Surrogate-model predictions for known or invented materials (not first-principles results).

amorphous In49Hf29Ti22 oxide | ML-r²SCAN with HSE06's shift (remark: a learned potential made the glass; this method failed a lab check) | predicted Tauc gap energy ET: 3.83 eV
amorphous (Al2O3)0.818(SiO2)0.182 | ML-r²SCAN with HSE06's shift (remark: a learned potential made the glass; this method failed a lab check) | predicted Tauc gap energy ET: 5.68 eV
amorphous (SiO2)0.841(SnO2)0.133(B2O3)0.026 | ML-r²SCAN with HSE06's shift (remark: a learned potential made the glass; this method failed a lab check) | predicted Tauc gap energy ET: 5.19 eV
amorphous Ge4As34Te62 (at.%) | ML-r²SCAN with HSE06's shift (remark: a learned potential made the glass; this method failed a lab check) | predicted Tauc gap energy ET: 0.68 eV
amorphous Al77B12Si11 oxide | ML-r²SCAN with HSE06's shift (remark: a learned potential made the glass; this method failed a lab check) | predicted Tauc gap energy ET: 5.94 eV
amorphous Mo83Hf17 oxide | ML-r²SCAN with HSE06's shift (remark: a learned potential made the glass; this method failed a lab check) | predicted Tauc gap energy ET: 3.98 eV
amorphous (Sc2O3)0.7(Ta2O5)0.3 | ML-r²SCAN with HSE06's shift (remark: a learned potential made the glass; this method failed a lab check) | predicted Tauc gap energy ET: 5.02 eV
amorphous Ge25Te51Se24 | ML-r²SCAN with HSE06's shift (remark: a learned potential made the glass; this method failed a lab check) | predicted Tauc gap energy ET: 0.82 eV
amorphous Zr0.52Hf0.22Al0.14Na0.12O1.209N0.361 | ML-r²SCAN with HSE06's shift (remark: a learned potential made the glass; this method failed a lab check) | predicted Tauc gap energy ET: 3.73 eV
amorphous Al0.54Si0.46O0.865N0.577 | ML-r²SCAN with HSE06's shift (remark: a learned potential made the glass; this method failed a lab check) | predicted Tauc gap energy ET: 5.11 eV
amorphous Si73Al27 oxynitride with 19% N | ML-r²SCAN with HSE06's shift (remark: a learned potential made the glass; this method failed a lab check) | predicted Tauc gap energy ET: 5.90 eV
amorphous (HfO2)0.674(MgO)0.274(In2O3)0.053 | ML-r²SCAN with HSE06's shift (remark: a learned potential made the glass; this method failed a lab check) | predicted Tauc gap energy ET: 5.02 eV
amorphous (TiO2)0.46(HfO2)0.32(PbO)0.22 | ML-r²SCAN with HSE06's shift (remark: a learned potential made the glass; this method failed a lab check) | predicted Tauc gap energy ET: 3.83 eV
amorphous Hf53Si40Al7 oxynitride with 43% N | ML-r²SCAN with HSE06's shift (remark: a learned potential made the glass; this method failed a lab check) | predicted Tauc gap energy ET: 3.90 eV
amorphous Ge12Sb28Se60 (at.%) | ML-r²SCAN with HSE06's shift (remark: a learned potential made the glass; this method failed a lab check) | predicted Tauc gap energy ET: 1.51 eV
amorphous Ge19Sb13Se68 (at.%) | ML-r²SCAN with HSE06's shift (remark: a learned potential made the glass; this method failed a lab check) | predicted Tauc gap energy ET: 1.67 eV